Estimated by a model fitted to DFT

Calculations on an orthorhombic Cu₂SnTe₃(010)/monoclinic Co₂Al₉(101) junction with ML-predicted r2SCAN+rVV10 yield a separation work of 1.6 J m-2.

With ML-predicted r2SCAN+rVV10, we obtain for V(110) on top of Si-terminated W₅Si₃(110) (remark: this method has passed no lab check, and failed one on pairs that react) an ideal work of separation (W_sep) of 4.8 J m-2.